Q: What does ML-r2SCAN+rVV10 give for Ba3HoAg4Bi3Te11 (Amm2)?
A: The effective mass (holes) is 0.51 m_0.

Q: What does ML-r2SCAN+rVV10 give for Sr2Tl2InBi3Br10 (P1)?
A: The effective mass (holes) is 0.86 m_0.

Task: estimate the ML-r2SCAN+U result for K2MnBr2F2 (C2/m, No. 12).
Answer: effective mass (holes) 7.1 m_0

Task: estimate the ML-r²SCAN result for AgZn2BO4 (I-42m, No. 121).
Answer: effective mass (holes) 1.92 m_0

Q: What does ML-r²SCAN give for Y2ScInPd2O12 (P21, No. 4)?
A: The effective mass (holes) is 7.3 m_0.

Q: What does ML-r²SCAN give for TiPtGe (F-43m, No. 216)?
A: The effective mass (holes) is 1.11 m_0.

Q: What does ML-r²SCAN give for C16H12N2OS (P-1, No. 2)?
A: The effective mass (holes) is 8.3 m_0.

Q: What does ML-r²SCAN give for SrRaTi2Ge2O10 (P21, No. 4)?
A: The effective mass (holes) is 4.6 m_0.

Q: What does ML-r2SCAN+U give for H2Ni3AsO8 (R-3, No. 148)?
A: The effective mass (holes) is 7.1 m_0.

Q: What does ML-r2SCAN+U give for FeZr(LaO3)2 (R-3, No. 148)?
A: The effective mass (holes) is 12.7 m_0.

Q: What does ML-r²SCAN give for CaMg5O6 (C2/m, No. 12)?
A: The effective mass (holes) is 1.92 m_0.

Task: estimate the ML-r²SCAN result for Na2Pb2(TiO3)3 (Cc, No. 9).
Answer: effective mass (holes) 1.36 m_0

Q: What does ML-r²SCAN give for NaCaBr3·2H2O (P21/c, No. 14)?
A: The effective mass (holes) is 4.2 m_0.

Q: What does ML-r2SCAN+rVV10 give for BaAuPuTe3 (Cmcm, No. 63)?
A: The effective mass (holes) is 0.73 m_0.

Q: What does ML-r²SCAN give for potassium strontium phosphate (P1, No. 1)?
A: The effective mass (holes) is 10.0 m_0.

Task: estimate the ML-r²SCAN result for Na2NiGe2Te6 (Cc, No. 9).
Answer: effective mass (holes) 1.27 m_0